Machine-learning estimates, not calculations

Q: What does ML-HSE06 give for a single N atom replacing O directly beside the V_Zr defect in monoclinic ZrO2?
A: The binding energy with pair and constituents neutral is 4.47 eV.